# Estimates from a network trained on simulations for known or invented materials

Calculations on the MoO2 (010)/TiAl (101) interface with ML-r²SCAN+rVV10 (remark: this method failed a lab check) yield an interfacial work of separation of 3.31 J/m2.
Calculations on Cd(0001) on NiSi(210) (MnP structure) with ML-r²SCAN+rVV10 (remark: this method failed a lab check) yield an interfacial work of separation of 1.66 J/m2.
Calculations on the LaScO3 (001)/Mg (0001) interface with ML-r²SCAN+rVV10 (remark: this method failed a lab check) yield an interfacial work of separation of 1.01 J/m2.
Calculations on the polar orthorhombic hafnia-type ZrO2 (210)/Y (0001) interface with ML-r²SCAN+rVV10 (remark: this method failed a lab check) yield an interfacial work of separation of 2.11 J/m2.
Calculations on Nb(110) on Mo-ended Mo2B(001) (CuAl2 structure) with ML-r²SCAN+rVV10 (remark: this method failed a lab check) yield an interfacial work of separation of 5.06 J/m2.
Calculations on the S-terminated Ti2SC (0001)/Rh (001) interface with ML-r²SCAN+rVV10 (remark: this method failed a lab check) yield an interfacial work of separation of 2.86 J/m2.
Calculations on the N-terminated Ta2N (−12−11)/Cu3Au (111) interface with ML-r²SCAN+rVV10 (remark: this method failed a lab check) yield an interfacial work of separation of 2.74 J/m2.
Calculations on Cr(110) on Y2Si2O7(110) (thortveitite structure) with ML-r²SCAN+rVV10 (remark: this method failed a lab check) yield an interfacial work of separation of 1.44 J/m2.
With ML-r²SCAN+rVV10, we obtain for Co(0001) on TiSi2(010) (C49 structure) (remark: this method failed a lab check) an interfacial work of separation of 3.81 J/m2.
Calculations on the AlN (10−10)/RuAl (110) interface with ML-r²SCAN+rVV10 (remark: this method failed a lab check) yield an interfacial work of separation of 2.61 J/m2.
With ML-r²SCAN+rVV10, we obtain for the Zr-terminated Zr2SnC (0001)/Sc (0001) interface (remark: this method failed a lab check) an interfacial work of separation of 3.32 J/m2.
With ML-r²SCAN+rVV10, we obtain for the HfSiO4 (100)/Mo (110) interface (remark: this method failed a lab check) an interfacial work of separation of 1.38 J/m2.
With ML-r²SCAN+rVV10, we obtain for Zn(0001) on B-ended NbB2(0001) (aluminium diboride structure) (remark: this method failed a lab check) an interfacial work of separation of 1.80 J/m2.
With ML-r²SCAN+rVV10, we obtain for Na(110) on Ta-ended TaB2(0001) (aluminium diboride structure) (remark: this method failed a lab check) an interfacial work of separation of 1.52 J/m2.
With ML-r²SCAN+rVV10, we obtain for the Li3PO4 (110)/Ca (001) interface (remark: this method failed a lab check) an interfacial work of separation of 0.46 J/m2.
With ML-r²SCAN+rVV10, we obtain for the CaZrO3 (001)/Cu (111) interface (remark: this method failed a lab check) an interfacial work of separation of 1.10 J/m2.
Calculations on the Ca-terminated CaSnO3 (010)/Na (110) interface with ML-r²SCAN+rVV10 (remark: this method failed a lab check) yield an interfacial work of separation of 0.60 J/m2.
Calculations on Os(0001) on LaPO4(010) (monazite structure) with ML-r²SCAN+rVV10 (remark: this method failed a lab check) yield an interfacial work of separation of 0.77 J/m2.
With ML-r²SCAN+rVV10, we obtain for Mo(110) on N-ended TaN(0001) (tungsten carbide structure) (remark: this method failed a lab check) an interfacial work of separation of 5.82 J/m2.
With ML-r²SCAN+rVV10, we obtain for the CeO2 (110)/Co (0001) interface (remark: this method failed a lab check) an interfacial work of separation of 1.74 J/m2.
With ML-r²SCAN+rVV10, we obtain for the TiAl-terminated Ti3AlN (111)/Pd (001) interface (remark: this method failed a lab check) an interfacial work of separation of 5.67 J/m2.
With ML-r²SCAN+rVV10, we obtain for Pd(111) on CuAlO2(01−12) (delafossite structure) (remark: this method failed a lab check) an interfacial work of separation of 1.38 J/m2.
With ML-r²SCAN+rVV10, we obtain for the Mg2SiO4 (100)/Na (110) interface (remark: this method failed a lab check) an interfacial work of separation of 0.71 J/m2.
With ML-r²SCAN+rVV10, we obtain for Os(0001) on ZnO(10−10) (wurtzite structure) (remark: this method failed a lab check) an interfacial work of separation of 1.87 J/m2.